ML estimates for possibly hypothetical materials:

ML-HSE run on Ca2NbN3 (C2/c), W substitutional on Nb (remark: further charges may be stable) finished: E(0/+) - E_VBM = 2.27 eV
ML-r2SCAN+rVV10 with HSE06 band edges run on PtSe2 (platinum(IV) selenide) (P2_1), F substitutional on Se (remark: further charges may be stable) finished: E(0/+) - E_VBM = 0.38 eV
ML-HSE run on BaLaAuTeSe2 (Cmcm), Tm substitutional on Au (remark: further charges may be stable; 4f levels left out) finished: E(0/+) - E_VBM = 1.56 eV
ML-r2SCAN with HSE06 band edges run on Pb(OH)Br (lead bromide hydroxide) (Pnma), H monovacancy (remark: further charges may be stable) finished: E(0/+) - E_VBM = 0.58 eV
ML-DD-RSH-CAM run on CaSnAsP (P1), As monovacancy (remark: further charges may be stable) finished: E(0/+) - E_VBM = 0.65 eV
ML-DD-RSH-CAM run on Si9H5N3 (P2_1/c), N monovacancy (remark: further charges may be stable) finished: E(0/+) - E_VBM = 1.28 eV
ML-HSE run on Ag12Hg6SnGe6S23 (P1), Sr substitutional on Ag (remark: further charges may be stable) finished: E(0/+) - E_VBM = 1.24 eV
ML-r2SCAN with HSE06 band edges run on La2Na2O2TeSe (P4mm), Te monovacancy (remark: further charges may be stable) finished: E(0/+) - E_VBM = 2.34 eV